Surrogate-model predictions

{"compound": "monoclinic CoGe (001)/trigonal HfTe2 (0001)", "method": "estimated r2SCAN+rVV10", "work of separation [J/m²]": 1.28}
{"compound": "Na (110) in contact with Zr-terminated orthorhombic perovskite-structured SrZrO3 (010)", "method": "estimated r2SCAN+rVV10", "remark": "this method failed a lab check: a work of adhesion's change between two substrates", "work of separation [J/m²]": 0.73}
{"compound": "cubic Ni3Ge (111)/hexagonal WC (10-10)", "method": "estimated r2SCAN+rVV10", "work of separation [J/m²]": 3.76}
{"compound": "C49 ZrSi2 (010)/bcc K (100)", "method": "estimated r2SCAN+rVV10", "work of separation [J/m²]": 1.27}
{"compound": "cubic TmAu (110)/tetragonal RbAlF4 (001)", "method": "estimated r2SCAN+rVV10", "remark": "this method failed a lab check: work of separation", "work of separation [J/m²]": 0.3}
{"compound": "C15 YPt2 (111)/cubic LaRh2 (111)", "method": "estimated r2SCAN+rVV10", "work of separation [J/m²]": 3.9}
{"compound": "orthorhombic BeSiN2 (100)/tetragonal ZnF2 (101)", "method": "estimated r2SCAN+rVV10", "work of separation [J/m²]": 2.75}
{"compound": "Pm-3m LaCd(100) on P-3m1 CaCd2Sb2(0001)", "method": "estimated r2SCAN+rVV10", "remark": "this method failed a lab check: work of separation", "work of separation [J/m²]": 1.81}
{"compound": "monoclinic Ni3Sn4 (001)/tetragonal RbN3 (001)", "method": "estimated r2SCAN+rVV10", "remark": "this method failed a lab check: work of separation", "work of separation [J/m²]": 0.51}
{"compound": "cubic ZrN (100)/monoclinic ZnV2O6 (201)", "method": "estimated r2SCAN+rVV10", "remark": "this method failed a lab check: work of separation", "work of separation [J/m²]": 2.35}
{"compound": "P63/mmc Hf(10-11) on P6/mmm LaGa2(10-11)", "method": "estimated r2SCAN+rVV10", "work of separation [J/m²]": 2.75}
{"compound": "δ-UO3 (100)/tetragonal Cu2ZnSnSe4 (100)", "method": "estimated r2SCAN+rVV10", "work of separation [J/m²]": 0.7}